Surrogate-model predictions

At the surrogate r²SCAN+rVV10 level, Nb$_3$Si(110) (P4$_2$/n) grown on LiO(11$\bar{2}$0) (P6$_3$/mmc) (remark: this method failed a lab check: work of separation) shows a work of separation per unit area of 6.25 J/m2.
At the surrogate r²SCAN+rVV10 level, B$_6$P(01$\bar{1}$2) (R$\bar{3}$m) grown on Ge$_2$ON$_2$(100) (Cmc2$_1$) shows a work of separation per unit area of 3.47 J/m2.